Learned estimates of DFT results for materials that may not exist (not first-principles results):

Compound  Symmetry  Case  Functional  Remark  Result
cubic Fe  No. 229  Cr at infinite dilution  ML-r²SCAN  -  solution energy relative to the elemental solute 0.1 eV
Ti3B2N  P-3m1  (0001) surface  an ML model of the study of adsorption in HSE06+D4 (starting from r2SCAN's structures)  -  ΔE_S* (HSE06+D4) -3.9 eV
rhombohedral AgSbTeS  No. 155  -  ML-r2SCAN and r2SCAN+rVV10  -  static dielectric constant 66
Sc2Pt on AlGaSb2(001)  -  -  ML-r2SCAN with HSE06 band edges  this method failed a lab check  E$_{c}$ − E$_{F}$ at the interface 0.3 eV